Surrogate-model predictions

tetragonal CoSn2(100) deposited on orthorhombic ZnGeN2(100) by ML-r²SCAN+rVV10 (remark: this method failed a lab check: work of separation) → work of interfacial separation 1.7 J/m²
hexagonal NbN(10-10) deposited on rhombohedral NaN3(11-20) by ML-r²SCAN+rVV10 (remark: this method failed a lab check: work of separation) → work of interfacial separation 0.49 J/m²
Pnma TiSi(110) on P213 PdGa(100) by ML-r²SCAN+rVV10 → work of interfacial separation 2.39 J/m²
orthorhombic Ag2O3(110) deposited on rhombohedral CaCO3(0001) by ML-r²SCAN+rVV10 → work of interfacial separation 1.19 J/m²
hexagonal LaCu2(10-10) deposited on GaSe(0001) [P-6m2] by ML-r²SCAN+rVV10 (remark: this method failed a lab check: work of separation) → work of interfacial separation 0.75 J/m²
cubic Co2FeSi(110) deposited on rhombohedral Bi2Te3(0001) by ML-r²SCAN+rVV10 (remark: this method failed a lab check: work of separation) → work of interfacial separation 1.02 J/m²
cubic SrTl(110) deposited on tetragonal AgGaSe2(101) by ML-r²SCAN+rVV10 (remark: this method failed a lab check: work of separation) → work of interfacial separation 1.32 J/m²
hexagonal Zr5Si3(10-10) deposited on TiSi2(010) [Cmcm] by ML-r²SCAN+rVV10 → work of interfacial separation 3.95 J/m²
La(111) on an Al-ended 211 MAX-structured Nb2AlC(0001) substrate by ML-r²SCAN+rVV10 (remark: this method has passed no lab check, and failed one on pairs that react) → work of separation (WoS) 2.47 J/m²
tetragonal Ti5Te4(110) deposited on orthorhombic SrH2(100) by ML-r²SCAN+rVV10 (remark: this method failed a lab check: work of separation) → work of interfacial separation 0.97 J/m²
tetragonal MnPt(110) deposited on orthorhombic LaCrO3(110) by ML-r²SCAN+rVV10 (remark: this method failed a lab check: work of separation) → work of interfacial separation 1.67 J/m²
P63/mmc BN(0001) on Cmc21 Ag5SbS4(110) by ML-r²SCAN+rVV10 → work of interfacial separation 0.27 J/m²